Keep in mind that the ML-estimated electrical resistivity of Hf$_{4}$SeTb$_{3}$ is 67 μΩ cm.

Keep in mind that the ML-estimated electrical resistivity of NbGa is 43 μΩ cm.